Task: estimate the ML-r2SCAN result for CuRh3 [No. 139].
Answer: spin polarization of the current -4 %

Q: What does ML-r2SCAN give for NiMgYCa [No. 99]?
A: The spin polarization of the current is 4 %.

Q: What does ML-r2SCAN give for V5Ni [Cmmm]?
A: The spin polarization of the current is -8 %.

Q: What does ML-r2SCAN give for SnFe8Ge2 [No. 71]?
A: The spin polarization of the current is 76 %.